ML estimates.

Calculations on Ra₅NbP₂BrO₁₂ [P1̄] with ML-HSE06 yield an electronic dielectric constant of 3.19. Calculations on the barium bismuth aluminum oxide Ba₂BiAlO₆ [P2₁/c] with ML-r2SCAN yield an electronic dielectric constant of 5.14. Calculations on SrNi2O4 [P21/m] with ML-HSE06 yield an electronic dielectric constant of 5.16. Calculations on the sodium platinum selenide NaPt₂Se₃ [P6₃mc] with ML-r2SCAN yield an ε_elec from r2SCAN of 10.5. With ML-r2SCAN, we obtain for Mg₈SiGe₃O₁₆ [Imma] an ε_elec from r2SCAN of 3.13. With ML-r2SCAN and r2SCAN+rVV10, we obtain for Pb₂CdGeTe₄ [R3̄m] an electronic dielectric constant of 23.7. With ML-HSE06, on the structure from r2SCAN, we obtain for CdCrO₄ (cadmium chromate) [Cmcm] an ion-clamped dielectric constant from the HSE06 hybrid functional of 3.63. With ML-r2SCAN, we obtain for LaVO₄ (lanthanum vanadate) [P2₁/c] an electronic dielectric constant of 4.21. Calculations on Be₂B₆O₁₁ [P1̄] with ML-r2SCAN yield an ε_elec from r2SCAN of 2.98. Calculations on Mg3ZnTe4 [P-43m] with ML-HSEsol yield an electronic dielectric constant of 5.54. With ML-r2SCAN, we obtain for RbDyTe2 [R-3m] an ε_elec from r2SCAN of 5.78. With ML-HSE06, we obtain for CaZnO2 [Pna21] an electronic dielectric constant of 3.23. With ML-r2SCAN and r2SCAN+rVV10, we obtain for the praseodymium tin telluride Pr₂Sn₃Te₆ [P2₁/c] an electronic dielectric constant of 15.9. With ML-r2SCAN and r2SCAN+rVV10, we obtain for AgSbCl₄ [P2/c] an electronic dielectric constant of 4.20. With ML-r2SCAN, we obtain for the barium zirconium oxide Ba₄Zr₃O₁₀ [Fmm2] an electronic dielectric constant of 4.24. Calculations on the palladium niobium oxide PdNb₂O₆ [C2/c] with ML-r2SCANh yield an electronic dielectric constant of 5.67. With ML-HSE06, we obtain for In₁₃Ga₃AsP₁₅ [Pm] an electronic dielectric constant of 9.1. With ML-HSE06, we obtain for Ag(C8H6ON4Se)(PF6) [Cm] an electronic dielectric constant of 2.83. With ML-HSE06, we obtain for Ag2PbMg(NO2)6 [Fmmm] an electronic dielectric constant of 3.15. With ML-HSE06, we obtain for the barium vanadium plutonium oxide Ba₂V₂Pu₂O₁₁ [P2₁/m] an electronic dielectric constant of 3.82. Calculations on NaMgH3 [Pnma] with ML-r2SCAN yield an ε_elec from r2SCAN of 3.32. With ML-r2SCAN, we obtain for CrB₂O₆ [Pnma] an electronic dielectric constant of 3.84. With ML-r2SCAN, we obtain for NaDyO2 [Pnma] an electronic dielectric constant of 3.37. Calculations on ZnAlON [P4₁] with ML-HSE06 yield an electronic dielectric constant of 3.85.